Surrogate-model predictions for real and hypothetical materials:

| Crystal | Space group | Case | Theory | Remark | Result |
|---|---|---|---|---|---|
| Zn$_3$Cr$_2$O$_9$ | P2$_1$/m | point defect H$_{\mathrm{i}}$ | ML-HSE06 | further charges may be stable | acceptor ionization energy (0/-) 3.3 eV |
| a-Zr$_{0.68}$La$_{0.32}$ON$_{0.56}$ | - | - | ML-r2SCAN | a learned potential made the glass | DC dielectric constant 27 |
| Ca$_2$FeAs$_2$ | Cmc2$_1$ | - | ML-r2SCAN+rVV10 | - | modulus of rigidity (G) 32 GPa |
| FeGaN$_2$ | I$\bar{4}$2d | - | ML-HSE06 | - | predicted E$_g$ 2.6 eV |